| crystal | symmetry | method | result |
|---|---|---|---|
| monoclinic Bi1 Ca1 Cr1 O5 | P21/c | ML-r²SCAN | direction-averaged coefficient of linear thermal expansion (CLTE) at 300 K 10 ×10⁻⁶ K⁻¹ |
| In5Re5B4Ru2 | C2221 | ML-r²SCAN, quasi-harmonic to first order | direction-averaged linear expansion coefficient αL(300 K) computed with the r2SCAN functional 8 ×10⁻⁶ K⁻¹ |
| orthorhombic Fe3 O8 V2 | Cmce | ML-r²SCAN+U | direction-averaged coefficient of linear thermal expansion (CLTE) at 300 K 8 ×10⁻⁶ K⁻¹ |
| triclinic C22H18N4O4 | P-1 | ML-r²SCAN+U | direction-averaged coefficient of linear thermal expansion (CLTE) at 300 K 19 ×10⁻⁶ K⁻¹ |
| tetragonal Ni1 Sb2 Sm1 | P4/nmm | ML-r²SCAN, quasi-harmonic to first order | direction-averaged linear expansion coefficient αL(300 K) computed with the r2SCAN functional 14 ×10⁻⁶ K⁻¹ |
| Cr3GaCN | P-3m1 | ML-r²SCAN, quasi-harmonic to first order | direction-averaged linear expansion coefficient αL(300 K) computed with the r2SCAN functional 9 ×10⁻⁶ K⁻¹ |
| trigonal La1 Zr2 | P-3m1 | ML-r²SCAN+rVV10 | direction-averaged coefficient of linear thermal expansion (CLTE) at 300 K 8 ×10⁻⁶ K⁻¹ |
| Tl2Te | Fm-3m | ML-r²SCAN+rVV10, quasi-harmonic to first order | direction-averaged linear expansion coefficient αL(300 K) computed with the r2SCAN functional 24 ×10⁻⁶ K⁻¹ |
| monoclinic Mg1 Se4 V2 | C2/m | ML-r²SCAN, quasi-harmonic to first order | direction-averaged linear expansion coefficient αL(300 K) computed with the r2SCAN functional 13 ×10⁻⁶ K⁻¹ |
| orthorhombic Ir1 W1 | Pmma | ML-r²SCAN, quasi-harmonic to first order | direction-averaged linear expansion coefficient αL(300 K) computed with the r2SCAN functional 6 ×10⁻⁶ K⁻¹ |
| tetragonal C1 Mn2 Ti1 | P4/nmm | ML-r²SCAN, quasi-harmonic to first order | direction-averaged linear expansion coefficient αL(300 K) computed with the r2SCAN functional 9 ×10⁻⁶ K⁻¹ |
| monoclinic Al1 O8 Ti3 | C2/m | ML-r²SCAN+U+rVV10 | direction-averaged coefficient of linear thermal expansion (CLTE) at 300 K 7 ×10⁻⁶ K⁻¹ |
| monoclinic As7 Au1 P1 Pt8 Si7 | P2 | ML-r²SCAN, quasi-harmonic to first order | direction-averaged linear expansion coefficient αL(300 K) computed with the r2SCAN functional 7 ×10⁻⁶ K⁻¹ |
| cubic manganese diselenide (MnSe2) | Pa-3 | ML-r²SCAN, quasi-harmonic to first order | direction-averaged linear expansion coefficient αL(300 K) computed with the r2SCAN functional 12 ×10⁻⁶ K⁻¹ |
| monoclinic Mg3 S8 V2 | P21/c | ML-r²SCAN | direction-averaged coefficient of linear thermal expansion (CLTE) at 300 K 15 ×10⁻⁶ K⁻¹ |
| rhombohedral In2 La1 Ni9 | R-3m | ML-r²SCAN, quasi-harmonic to first order | direction-averaged linear expansion coefficient αL(300 K) computed with the r2SCAN functional 13 ×10⁻⁶ K⁻¹ |
| monoclinic Ni1 Si1 Zr1 | P21/m | ML-r²SCAN, quasi-harmonic to first order | direction-averaged linear expansion coefficient αL(300 K) computed with the r2SCAN functional 8 ×10⁻⁶ K⁻¹ |
| monoclinic Al1 Gd3 O36 Ta12 | Cm | ML-r²SCAN, quasi-harmonic to first order | direction-averaged linear expansion coefficient αL(300 K) computed with the r2SCAN functional 5 ×10⁻⁶ K⁻¹ |
| cubic Ir2 Ni1 Se4 | Fd-3m | ML-r²SCAN | direction-averaged coefficient of linear thermal expansion (CLTE) at 300 K 8 ×10⁻⁶ K⁻¹ |
| trigonal Ga3 S6 Sc1 | P-31c | ML-r²SCAN, quasi-harmonic to first order | direction-averaged linear expansion coefficient αL(300 K) computed with the r2SCAN functional 12 ×10⁻⁶ K⁻¹ |
| rhombohedral C3 N8 Ta1 Zn3 | R-3m | ML-r²SCAN | direction-averaged coefficient of linear thermal expansion (CLTE) at 300 K 11 ×10⁻⁶ K⁻¹ |
| cubic Mg8 Se7 Te1 | F-43m | ML-r²SCAN | direction-averaged coefficient of linear thermal expansion (CLTE) at 300 K 6 ×10⁻⁶ K⁻¹ |
| orthorhombic P1 Si1 Ti3 | Pmn21 | ML-r²SCAN, quasi-harmonic to first order | direction-averaged linear expansion coefficient αL(300 K) computed with the r2SCAN functional 8 ×10⁻⁶ K⁻¹ |
| Cu3P11 | Cm | ML-r²SCAN | direction-averaged coefficient of linear thermal expansion (CLTE) at 300 K 9 ×10⁻⁶ K⁻¹ |
| orthorhombic Ni3 Pd5 | Cmmm | ML-r²SCAN | direction-averaged coefficient of linear thermal expansion (CLTE) at 300 K 13 ×10⁻⁶ K⁻¹ |
| tetragonal Bi2 Hf2 Ni1 Ru1 Ta3 | P4/mmm | ML-r²SCAN, quasi-harmonic to first order | direction-averaged linear expansion coefficient αL(300 K) computed with the r2SCAN functional 8 ×10⁻⁶ K⁻¹ |
| W3Be4B4 | Immm | ML-r²SCAN, quasi-harmonic to first order | direction-averaged linear expansion coefficient αL(300 K) computed with the r2SCAN functional 6 ×10⁻⁶ K⁻¹ |
| cubic Al1 Fe6 Zn1 | Pm-3m | ML-r²SCAN | direction-averaged coefficient of linear thermal expansion (CLTE) at 300 K 12 ×10⁻⁶ K⁻¹ |
| tetragonal C2 Ni1 | I4/mmm | ML-r²SCAN, quasi-harmonic to first order | direction-averaged linear expansion coefficient αL(300 K) computed with the r2SCAN functional 9 ×10⁻⁶ K⁻¹ |
| hexagonal C1 Mn2 Tc1 | P63/mmc | ML-r²SCAN, quasi-harmonic to first order | direction-averaged linear expansion coefficient αL(300 K) computed with the r2SCAN functional 9 ×10⁻⁶ K⁻¹ |
| monoclinic O5 Si1 Tl2 | C2/c | ML-r²SCAN | direction-averaged coefficient of linear thermal expansion (CLTE) at 300 K 6 ×10⁻⁶ K⁻¹ |
| orthorhombic Mo1 Ti3 | Immm | ML-r²SCAN | direction-averaged coefficient of linear thermal expansion (CLTE) at 300 K 8 ×10⁻⁶ K⁻¹ |